# ML estimates for known or invented materials

Q: What does ML-r2SCAN+rVV10 with HSE06 band edges give for the Mg (0001)/LiNbO$_3$ (11$\bar{2}$0) (lithium niobate structure) interface?
A: The electron Schottky barrier is 0.47 eV.

Task: estimate the ML-r²SCAN result for Sc3Pt8Si4 (Fm-3m).
Answer: modulus of elasticity in shear 72 GPa

Task: estimate the ML-r²SCAN result for Zr in an hcp Co matrix (T = 850 K).
Answer: GB segregation free energy -0.88 eV

Task: estimate the ML-r2SCAN+rVV10 result for Li$_3$MgPt$_2$ (No. 55).
Answer: incompressibility 75 GPa

Q: What does an ML model of a dielectric-dependent hybrid+SOC give for the BiGaO$_3$/SrSnO$_3$ interface, pseudomorphic on SrTiO$_3$(001) (remark: this method failed a lab check)?
A: The valence band offset of BiGaO$_3$ with respect to SrSnO$_3$ is 1.65 eV.

Task: estimate the ML-r²SCAN result for La$_3$Ga (0001) (No. 194).
Answer: specific surface energy 0.79 J/m2

Task: estimate the ML-r²SCAN result for SrLaRu$_2$O$_6$ (No. 166).
Answer: estimated VBM–CBM gap 0.00 eV

Q: What does ML-r2SCANh give for PbMg$_3$Sc$_8$Sn$_4$N$_{16}$ (No. 119)?
A: The heat of formation is -1.16 eV/atom.

Q: What does ML-r2SCAN with HSE06 band edges give for PdGa$_5$ on GaAs (110) (remark: this method failed a lab check)?
A: The electron Schottky barrier is 0.82 eV.

Task: estimate the ML-QSGW result for Au$_2$RhPTe$_4$ (No. 82).
Answer: estimated VBM–CBM gap 0.41 eV

Task: estimate the ML-r²SCAN result for AlHf$_3$N$_5$ (310) (No. 63).
Answer: specific surface energy 1.71 J/m2

Q: What does ML-r2SCAN+rVV10 with HSE06 band edges give for monolayer SnS on RhTe2 (remark: this method failed a lab check)?
A: The electron Schottky barrier is 1.53 eV.

Q: What does ML-r²SCAN give for the (001) surface of CoNiGe (Cmcm)?
A: The specific surface energy is 1.50 J/m2.

Task: estimate the ML-r2SCAN+rVV10 with HSE06 band edges result for ZrS$_3$ monolayer on a Mo (110) electrode (remark: this method failed a lab check).
Answer: electron Schottky barrier -0.04 eV

Task: estimate the ML-PBEsol+SOC result for ThSnGa (No. 189).
Answer: room-temperature resistivity 54 uOhm cm

Q: What does ML-r²SCAN give for ScCuAl5 (P4/mmm)?
A: The room-temperature resistivity is 11.5 uOhm cm.